Machine-learned estimates follow: all values approximate what the named method would give, and none is a calculation or measurement. Some random noise has been added.

For a single Al atom replacing Si at the interface of amorphous Al$_{0.6}$Ti$_{0.4}$O$_{1.7}$ on Si(100) (remark: an idealized interface; a learned potential made the glass), ML-DFT (r2SCAN) gives the interface segregation energy (lowest-energy interface site minus semiconductor bulk site) as about -0.9 eV.
The ML-DFT (r2SCAN) value of the interfacial dopant segregation energy for a substitutional Be atom located at the Ge(100)/Pb (fcc) boundary (remark: an idealized interface) is -0.4 eV.
Note on one vanadium atom in an interstitial position at the interface that Ge(100) forms with Yb$_{3}$Si$_{5}$ (remark: an idealized interface): energy of segregation (dopant at the optimal interface site minus dopant in the semiconductor) with ML-DFT (r2SCAN) is about -1.7 eV.
The ML-DFT (r2SCAN) best-site segregation energy for an extra Nb atom between lattice sites at an interface site in the Co (hcp)/SiGe(110) stack (remark: an idealized interface) is -2.36 eV.
ML-DFT (r2SCAN) predicts the dopant segregation energy (best interface site relative to the semiconductor interior, negative if the interface is preferred) for one Al atom in place of a host Si atom at the interface of Si(100) with an overlayer of HfN (remark: an idealized interface) to be -1.2 eV.
If you need the minimum segregation energy (interface minus semiconductor interior, at the most favourable site) for the Sr$_{5}$Si$_{3}$/SiGe(100) heterointerface hosting one B atom in place of a host Si atom (remark: an idealized interface), ML-DFT (r2SCAN) gives -0.6 eV.
The entry for the Rh$_{2}$Ge/Si(100) interface with the Pt interstitial (remark: an idealized interface) records the ML-DFT (r2SCAN) minimum segregation energy (interface minus semiconductor interior, at the most favourable site) as -2.2 eV.
With the ML-DFT (r2SCAN) functional, the segregation energy (best interface site versus semiconductor bulk, negative values favour pile-up) for Sn on a host lattice site at the plane of contact between Au and Si(111) (remark: an idealized interface) works out to about -0.5 eV.
